ML-r2SCAN with HSE06 band edges gives the Li_Mg defect in magnesium silicon diphosphide in Pna21 (remark: further charges may be stable) a (0/−) CTL above the VBM of 0.3 eV. ML-r2SCAN+rVV10 with HSE06 band edges predicts that Ca3WO6 (010) on a Dy2O3 (110) substrate (remark: 4f levels left out) has a valence band offset (Ca3WO6 relative to Dy2O3) of -0.4 eV.